| compound | space group | theory | interband imaginary permittivity ε″ at 1.5 eV |
|---|---|---|---|
| La-Ag-Co compound LaAgCo2 | Fm-3m | ML-r2SCAN meta-GGA | 25.3 |
| ZrLi2 | Fd-3m | ML-r2SCAN meta-GGA | 27.1 |
| In2Ir2CuSi3 | R-3m | ML-r2SCAN meta-GGA | 18.8 |
| Y2Rh3MnSi4 | P-4m2 | ML-r2SCAN meta-GGA | 22.4 |